Estimates, from a fitted model

Columns: ML-estimated volume per atom [Å³]; ML-estimated Debye temperature θ_D [K]; ML-estimated bulk modulus [GPa]
NdSCu | 20.1 290 78
RbMnH16Te15I3C12 | 21.4 140 11.7
Zn8Pt5 | 14.75 290 150
Cu4Si4Pb4C4BrO28 | 14.25 310 56
Cs5V3Se16O3 | 30.2 140 13.9
Li4CoCuCl9 | 19.70 250 24.8
GdB2Ge2 | 14.80 390 115
ZnHgC4Se4Sb4 | 24.9 150 19.3
RbLi6HgAu3N6 | 14.45 260 51
NaPdH2SCl3O4 (P21/c) | 16.26 220 17.9
ZrNbLaO6 | 13.47 430 128
KScW2O8 | 15.44 290 51
Hf2SiC | 15.12 410 187
Sr3.51Mg0.49Sb3 | 34.2 210 36.8
CaMg2AlP3 | 21.1 440 61
V2H13C6N7OCl5 | 12.31 260 13.9
AgH5C3SI0.99Cl0.01N | 14.39 170 11.9
RbGaO2 | 16.41 340 74
AgMo6 | 15.80 360 239
RbLiN2O6 | 13.81 270 21.0
CoAgGe | 14.43 300 129
Zn2CoSi2O7 | 12.15 470 119
Ho3InO | 21.4 280 91
LaCr2Te8Rh4Au | 22.8 210 83